amorphous SiO2/HfO2 stack with an oxide layer whose cations are 75% vanadium and 25% rubidium / ML-r2SCAN meta-GGA (remark: a learned potential made the glass; this method failed a lab check; the HfO2 is largely crystalline) / threshold shift -0.885 V
orthorhombic AlSn (Pnma, No. 62) / ML-r2SCAN+rVV10 / bulk modulus 60 GPa
rhombohedral Cr4Ga3GeRh8 (R-3m, No. 166) / ML-r2SCAN meta-GGA / plasma frequency 2.04 eV
trigonal Te(10-10)/rhombohedral B6As(01-12) / ML-r2SCAN+rVV10 (remark: this method failed a lab check) / work of separation 1.68 J/m²
rhombohedral Ca3ErO6Rh (R-3c, No. 167) / ML-r2SCAN meta-GGA / bulk modulus 127 GPa
tetragonal InPt6Sn (P4/mmm, No. 123) / ML-r2SCAN, quasi-harmonic to first order / mean linear thermal expansion at 300 K by r2SCAN 10.7 10⁻⁶/K
amorphous 38.7Al2O3·31.1Li2O·18.9B2O3·11.3SiO2 / ML-r2SCAN+rVV10 (remark: a learned potential made the glass) / Young's modulus 87 GPa
monoclinic Rb2S6Sr2U (C2/m, No. 12) / ML-r2SCAN meta-GGA / bulk modulus 26.5 GPa
LaScO3–KNb0.5Sb0.5O3 heterointerface, (001) orientation, at the in-plane lattice constant of PrScO3 / an ML model of a dielectric-dependent hybrid + spin-orbit coupling (remark: this method failed a lab check) / hole barrier from the first layer into the second 0.18 eV
trigonal NiTe2(0001)/cubic GeTe(110) / ML-r2SCAN+rVV10 with HSE06 band edges (remark: this method failed a lab check) / electron barrier 0.31 eV
cubic ThO2(111)/AlSe(0001) (P63/mmc) / ML-r2SCAN+rVV10 (remark: this method failed a lab check) / work of separation 0.36 J/m²
monoclinic Ba3MoO9Zr2 (C2/m, No. 12) / ML-r2SCAN+U and HSE06 / electronic permittivity 4.76
monoclinic Co2LiLu2Zn8 (Cm, No. 8) / ML-r2SCAN meta-GGA / resistivity at 300 K 47 μΩ cm
cubic NRu2V (Fm-3m, No. 225), (100)-oriented surface / ML-r2SCAN meta-GGA / work function 4.07 eV
cubic RuTaV2 (F-43m, No. 216), Ru–V exchange defect, charge: 0 / ML-r2SCAN meta-GGA / energy to exchange two nearby atoms 0.38 eV
K2Mg4SbTePS (P212121) / ML-r2SCAN meta-GGA / bulk modulus 32.2 GPa